Q: What does ML-r²SCAN+U give for SbCrWO<sub>6</sub> (Pna2<sub>1</sub>)?
A: The C<sub>11</sub> is 263 GPa.

Task: estimate the ML-r2SCAN result for La<sub>4</sub>Rh<sub>12</sub>Ag (Im-3m).
Answer: C<sub>11</sub> 198 GPa

Task: estimate the ML-r2SCAN result for U<sub>2</sub>Zn<sub>2</sub>Sn (P4/mbm).
Answer: C<sub>11</sub> 118 GPa

Q: What does ML-r2SCAN give for BaCo<sub>32</sub>Sn<sub>3</sub>B<sub>11</sub> (P4/mmm)?
A: The C<sub>11</sub> is 302 GPa.